ML-hybrid DFT (HSE06) predicts that monoclinic C2H18N8O8P2 (space group P21/c) has an estimated band gap Eg of 6.93 eV.

ML-r2SCAN+rVV10 with HSE06 band edges gives Vac(Mg) in tetragonal MgNaPS4 (space group I-4) (remark: further charges may be stable) an ε(1-/0) − Ev of 1.37 eV.

ML-r2SCAN+rVV10 with HSE06 band edges predicts that a film of Ag(111) on SrF2(110) has an electron Schottky barrier of 4.34 eV.

ML-HSE06, on the structure from r2SCAN+U predicts that monoclinic NbTiO4 (space group Pc) has an optical dielectric constant ε∞ calculated with HSE06 of 5.90.